ML estimates for known or invented materials (not calculations).

1. triclinic Ag₄SrGe₃P₄H₁₂I₈Br₄ (space group P1): ML-HSEsol estimated band gap 2.45 eV
2. triclinic C₁₂H₁₂ClCuN₅O₆ (space group P1̄): ML-HSE06 estimated band gap 3.66 eV
3. Cs5Ca4Hg6Cl25 (space group R-3): ML-DD-RSH-CAM with spin-orbit coupling estimated band gap 5.66 eV
4. hexagonal CaIrP (space group P6̄m2): ML-HSE06 estimated band gap 0.00 eV
5. triclinic CaP₄IrSeS₆ (space group P1̄): ML-DD-r²SCANH with spin-orbit coupling estimated band gap 2.58 eV
6. orthorhombic CsAlGeO₄ (space group Pna2₁): ML-HSE06 estimated band gap 5.81 eV
7. rhombohedral SrPb₂F₆ (space group R3̄m): ML-HSE06 estimated band gap 5.75 eV
8. triclinic Na₈Be₆SnAsP₇ (space group P1̄): ML-HSE06 estimated band gap 1.71 eV
9. KCa4AlAs4 (space group Cm): ML-HSE06 estimated band gap 1.58 eV
10. Rb6ZnAs2Te (space group R-3m): ML-HSE06 estimated band gap 1.46 eV
11. monoclinic Tl₃MgPu₂S₆ (space group C2/m): ML-HSE06 estimated band gap 0.20 eV
12. RaBaSiO4 (space group Pnma): ML-HSE06 estimated band gap 6.13 eV
13. rhombohedral Cs₂Sr₂Se₃ (space group R3̄m): ML-G0W0 with spin-orbit coupling estimated band gap 3.70 eV
14. orthorhombic Na₇Nb₃SnMoO₁₅ (space group Imma): ML-HSE06 estimated band gap 1.48 eV
15. tetragonal ordered Sr₀.₂Ca₀.₈Te (space group I4/mmm): ML-HSE06 estimated band gap 2.30 eV
16. Lu6Al2Cd2GaRh4 (space group P-1): ML-HSE06 estimated band gap 0.00 eV
17. rhombohedral HfMn₂In₇Sn₂O₁₆ (space group R3m): ML-HSE06 estimated band gap 1.34 eV
18. tetragonal TaCuO₄ (space group I4₁md): ML-HSE06 estimated band gap 1.72 eV
19. hexagonal InFe₅O₃N₄ (space group P6₃/mmc): ML-HSE06 estimated band gap 1.72 eV
20. cubic Li₂AgIn (space group F4̄3m): ML-HSE06 estimated band gap 0.00 eV
21. hexagonal K₅Hg₄P₈Te₅ (space group P6̄m2): ML-GW (G₀W₀@HSE06) estimated band gap 1.13 eV
22. orthorhombic Rb₂LiYSb₂ (space group Ibam): ML-G0W0 with spin-orbit coupling estimated band gap 2.07 eV
23. triclinic Na₃(HSeO₄)(SeO₄) (space group P1): ML-HSE06 estimated band gap 5.72 eV
24. tetragonal ordered Mg₁.₂Cd₁.₈BeS₄ (space group I4̄2m): ML-HSE06 estimated band gap 3.30 eV
25. hexagonal InNb₆S₈ (space group P6̄): ML-HSE06 estimated band gap 0.00 eV
26. trigonal Zn₃FeS₄ (space group P3m1): ML-HSEsol estimated band gap 2.68 eV
27. orthorhombic CaIn₂F₄ (space group Pbam): ML-HSE06 estimated band gap 2.13 eV
28. Zr2SnO6 (space group P-31m): ML-GW (G₀W₀@r²SCAN) estimated band gap 4.68 eV
29. K5SnP3 (space group P21/c): ML-HSE06 estimated band gap 1.69 eV
30. orthorhombic Li₄Tc₃MoO₈F₁₆ (space group Imma): ML-HSE06 estimated band gap 2.12 eV
31. rhombohedral VBi₄SbAs₂O₁₆ (space group R3): ML-HSE06 estimated band gap 3.24 eV
32. V6NS2 (space group C2/m): ML-HSE06 estimated band gap 0.00 eV